Formula & Space group & System & Method & Remark & Result \\
\hline
TiAl3(101)/Ba4Sb2O(101) contact & - & - & ML-r2SCAN+rVV10 with HSE06 band edges & this method failed a lab check & Schottky barrier height for electrons 0.05 eV \\
amorphous 58.6HfO2–14.9Y2O3–26.4MgO (mol%) & - & - & ML-r2SCAN with HSE06's shift & a learned potential made the glass; this method failed a lab check & predicted Tauc band gap 5.54 eV \\
Cu3PSe2S2 & C2/m & (112) surface, from the bulk band edges & ML-r2SCAN+rVV10 & - & E_vac − E_VBM 5.29 eV \\
LiZnIn3Bi4 & P3m1 & (01-12) surface plane & ML-r2SCAN+rVV10 & - & surface formation energy 0.44 J m⁻² \\
amorphous S65Mg35 oxynitride with 34% N & - & - & an ML model of a learned potential & - & density 3.16 g/cm³ \\
Ba(110) on a rutile-type IrO2(101) substrate & - & - & ML-r2SCAN+rVV10 & this method failed a lab check & W_sep 3.28 J m⁻² \\
bilayer HfGeTe4 & - & - & ML-r2SCAN+rVV10 & this method failed a lab check & work of separation W_sep 0.345 J m⁻² \\
amorphous La0.74Hf0.18Zr0.08O1.185N0.296 & - & - & ML-r2SCAN+rVV10 & a learned potential made the glass & elastic modulus (E) 86 GPa \\
amorphous SiO2–HfO2 dielectric stack incorporating a layer of Cs–V–O with cation fractions of 50% Cs and 50% V & - & - & ML-r²SCAN & a learned potential made the glass; this method failed a lab check; the HfO2 is largely crystalline & Vth change -1.273 V \\
WSi2(101)/NiAs(10-10) junction & - & - & ML-r2SCAN+rVV10 & this method failed a lab check & W_sep 2.04 J m⁻² \\
Co3Ge4 & C2/m & (20-1) surface & ML-RPBE & - & RPBE ΔE_ads(*H) -0.13 eV \\
CuHg2GaS4 & I-4 & H in an interstitial position (H_i), optimal growth conditions for forming the defect & ML-r2SCAN with HSE06 band edges & further charges may be stable & defect formation energy at mid-gap 0.99 eV \\
SiO2 with an IrLa overlayer & - & - & ML-r²SCAN & a learned potential made the glass; this method failed a lab check & Φ_m,eff 3.07 eV \\
amorphous SiO2–HfO2 dielectric stack incorporating a layer of Rb–Sn–O with cation fractions of 75% Rb and 25% Sn & - & - & ML-r²SCAN & a learned potential made the glass; this method failed a lab check; the HfO2 is largely crystalline & Vth change -1.622 V \\
PdAs2(111)/SmSF(001) contact & - & - & ML-r2SCAN+rVV10 with HSE06 band edges & this method failed a lab check; 4f levels left out & Schottky barrier height for electrons -0.04 eV \\
LaCu3O6 & R-3 & (0001) surface plane & ML-RPBE & - & RPBE ΔE_ads(*O) 3.21 eV \\
TiNb4CuCN & P-6m2 & Ti and Nb on each other's sites, charge: 0 & ML-r²SCAN & - & antisite pair formation energy (nearby sites) -0.21 eV \\
AgInAsO5 & P-1 & - & ML-r2SCAN+rVV10 & - & E_form -1.24 eV atom⁻¹ \\
ScHfFeCo & F-43m & - & ML-r²SCAN & - & unscreened plasma frequency 3.69 eV \\
Sr5As2Sb & Pbam & - & ML-HSE06 & - & predicted energy band gap 0.03 eV \\
Ba8P6Pd2Pt17 & R-3m & - & ML-r²SCAN & - & E_form -0.96 eV atom⁻¹ \\
CsSrRu4As4 & P4/mmm & - & ML-r2SCAN+rVV10 & - & bulk modulus B 66 GPa \\
CoYTe & F-43m & - & ML-r²SCAN & - & average LTC at room temperature excluding isotope scattering, from r2SCAN Boltzmann transport calculations 9.2 W/m-K \\
Na2Ag2(O2)3 & P2_1/c & - & ML-HSE06 & - & predicted energy band gap 2.21 eV \\
Al2WO6 & P321 & (10-10) surface plane, from the bulk band edges & ML-r2SCAN+U & - & E_vac − E_VBM 8.26 eV \\
amorphous Si93Fe7 oxide & - & - & ML-r2SCAN+rVV10 & a learned potential made the glass & elastic modulus (E) 68 GPa \\
Ag(111) on a shcherbinaite-type V2O5(001) substrate & - & - & ML-r2SCAN+rVV10 with HSE06 band edges & - & Schottky barrier height for electrons 0.55 eV \\
Sc2Hf2GeO6(AlO3)2 & C2 & (100) surface & ML-r²SCAN & - & E_vac − E_VBM 7.12 eV \\
AcMgPO & P4/nmm & - & ML-r²SCAN & - & bulk modulus B 72 GPa \\
Ir(111) on YB6(111) (calcium hexaboride structure) & - & - & ML-r2SCAN+rVV10 & this method failed a lab check & W_sep 3.29 J m⁻² \\
La2SrTiO6 & P2_1/c & - & ML-PBEsol+U & - & electronic contribution to the dielectric constant 4.97 \\
CuHgTe2 & P-4m2 & - & ML-r²SCAN & - & E_form -0.09 eV atom⁻¹ \\